Formula  Symmetry  System  Functional  Lattice thermal diffusivity α<sub>L</sub> [mm²/s]
Li<sub>5</sub>NCl<sub>2</sub>  Immm, orthorhombic  T/K = 300  ML-DFT (r2SCAN)  1.2
Sr2YInSe5  Cmc21  at 300 K  ML-r2SCAN+rVV10  1.0
KTb<sub>2</sub>CuS<sub>4</sub>  Cmcm, orthorhombic  T/K = 300  ML-r2SCAN+rVV10  1.9
Sr<sub>2</sub>GeS<sub>8</sub>O<sub>28</sub>  P2<sub>1</sub>/c, monoclinic  T/K = 300  ML-DFT (r2SCAN)  0.4
ZnAlCrO<sub>4</sub>  Imma, orthorhombic  T/K = 300  ML-r2SCAN+U  12
C<sub>14</sub>H<sub>12</sub>Co<sub>3</sub>N<sub>2</sub>O<sub>12</sub>  P-1, triclinic  T/K = 300  ML-r2SCAN+rVV10  1.3
ZnB2Se2S2  C2  at 300 K  ML-DFT (r2SCAN)  7
RbSbO<sub>3</sub>  P6<sub>3</sub>/mmc, hexagonal  T/K = 300  ML-DFT (r2SCAN)  3.3
Ga2CuB4O10  P21/c  at 300 K  ML-DFT (r2SCAN)  3.3
NaCaPaS<sub>4</sub>  Imma, orthorhombic  T/K = 300  ML-r2SCAN+rVV10  2.9
BiPbSbO<sub>6</sub>  P-31c, trigonal  T/K = 300  ML-DFT (r2SCAN)  1.7
Sr<sub>4</sub>Nb<sub>2</sub>O<sub>9</sub>  P6<sub>3</sub>/m, hexagonal  T/K = 300  ML-DFT (r2SCAN)  0.8
BaZnSe<sub>2</sub>  Pca2<sub>1</sub>, orthorhombic  T/K = 300  ML-DFT (r2SCAN)  0.6
Cs<sub>8</sub>SiSb<sub>4</sub>  Fd-3m, cubic  T/K = 300  ML-r2SCAN+rVV10  0.5
As15RuPb3O45  P-1  at 300 K  ML-DFT (r2SCAN)  0.7
CaFe2(Ta2O7)2  P-1  at 300 K  ML-r2SCAN+U  1.1